## Lu4Hf3S6O6 (P-1, #2)
ML-r2SCAN results
bulk modulus B: 121 GPa

## Sr6Ca12Mg3In (Pm-3, #200)
ML-r2SCAN results
bulk modulus B: 18.0 GPa